These calculated values have been blurred a little, so none is exact.

Entry for calcium substituting for gallium neighboring a vacancy on the gallium sublattice in wurtzite GaN (remark: Ca_Ga–v_Ga(-4) may not be converged; Ca_Ga–v_Ga can rearrange into a lower defect): approximate HSE06 binding energy (positive if they attract) (Ca_Ga(-1) + v_Ga(-3) → Ca_Ga–v_Ga(-4)) = about -1.0 eV.
Approximate HSE06 puts the binding energy (positive if they attract) (In_Zn(+1) + H_i(+1) + 2 e⁻ → In_Zn–H_i(0)) for indium substituting for zinc neighboring hydrogen in an interstitial position in wurtzite ZnO at about -0.81 eV.
According to approximate HSE06, the binding energy (positive if they attract) (C_O(+2) + S_O(0) → C_O–S_O(+2)) for carbon substituting for oxygen neighboring sulfur substituting for oxygen in alpha-quartz SiO2 (remark: the host may rearrange around C_O–S_O(+2)) equals 1.90 eV.
The predicted binding energy (positive if they attract) (C_N(-1) + C_N(-1) → C_N–C_N(-2)) for carbon substituting for nitrogen neighboring carbon substituting for nitrogen in beta-Si3N4, using approximate PBE0, is about -0.5 eV.
Evaluating the binding energy (positive if they attract) (Bi_Si(+1) + Si_i(0) → Bi_Si–Si_i(+1)) for substitutional bismuth neighboring a silicon self-interstitial in diamond cubic Si (Fd-3m, no. 227) with approximate HSE06 gives 0.28 eV.
